Ir3Rh3Hf2 (space group Pmmm, orthorhombic) was studied in ML-DFT (r2SCAN), where its permittivity at 633 nm (ε1) equals -4.4.

Within ML-DFT (r2SCAN), Ga3Au2IrGdHf2 (space group Amm2, orthorhombic) is found to have a permittivity at 633 nm (ε1) of 7.1.

Within ML-DFT (r2SCAN), Au3Bi12Sr4O3 (space group P4mm, tetragonal) is found to have a permittivity at 633 nm (ε1) of -5.6.

Within ML-DFT (r2SCAN), Rh15Zn2AlHf6 (space group P4/mmm, tetragonal) is found to have a permittivity at 633 nm (ε1) of 9.7.

Cr2IrB2 (space group Cmcm) was studied in ML-DFT (r2SCAN), where its permittivity at 633 nm (ε1) equals 0.9.

Ba2Ag4Sn3Ge (space group P-4m2) was studied in ML-DFT (r2SCAN), where its permittivity at 633 nm (ε1) equals -5.9.

Nb6NiRh (space group C2/m) was studied in ML-DFT (r2SCAN), where its permittivity at 633 nm (ε1) equals -11.8.

Within ML-DFT (r2SCAN), Ti4MoNi3 (space group Pmmm) is found to have a permittivity at 633 nm (ε1) of 1.8.